These calculated values have been blurred a little, so none is exact

Sc2O3, substitutional B on the Sc sublattice diffusing with a Sc vacancy carrying total charge -3, bixbyite by approximate r2SCAN => energy barrier for diffusion (excluding formation) (in all three dimensions) 2.18 eV
ZnS in F-43m, Sn in interstitial configuration in the +2 charge state, zinc-blende by approximate r2SCAN (remark: In r2SCAN a form with the displaced host atom further from the guest, or the host further rearranged, lies up to 0.2 eV below the lowest compact form) => rate-limiting migration barrier (in all three dimensions) 0.14 eV
Ga2O3 in C2/m, interstitial Mn diffusion, β-phase, charge +2, unpaired electrons: 5 by approximate r2SCAN => migration barrier (along [0 1 0]) 0.45 eV
Al2O3 in C2/m, N_O–V_O pair in charge state +1, θ-phase by approximate r2SCAN => long-range migration barrier (along [0 1 0]) 2.67 eV
Y2O3, diffusing Sn interstitials carrying total charge 0, bixbyite by approximate r2SCAN (remark: The lowest form's or the saddle's largest moves, in the smaller cell and then in HSE06, add up to over 0.8 Å, so HSE06's value is less sure) => migration enthalpy (in all three dimensions) 1.85 eV
GeO2, diffusing Fe interstitials in the +3 charge state, rutile, unpaired electrons: 1 by approximate HSE06 (remark: By the program's test, r2SCAN's top is a crossing of two electronic states, and not a smooth saddle; If the spin changes on the way, to 3 unpaired electrons, the barrier in r2SCAN in the smaller cell could be as low as 1.03 eV; If the spin changes on the way, to 5 unpaired electrons, the barrier in r2SCAN could be as low as 0.42 eV; In HSE06 the form with 5 unpaired electrons is 0.19 eV lower, and its own barrier is 0.32 eV) => energy barrier for diffusion (excluding formation) (along [0 0 1]) 1.71 eV
YF3 in Pnma, interstitial Pt atoms in the +2 charge state, orthorhombic by approximate r2SCAN => activation energy for migration (along [0 1 0]) 1.51 eV
MoS2, +1 state of N_S bound to a nearest-neighbour S vacancy, bulk 2H by approximate r2SCAN (remark: In r2SCAN, at the highest saddle, a mostly empty level lies below the host's valence edge, so the defect may not quite hold this charge there) => migration barrier (within the (0 0 1) plane) 3.26 eV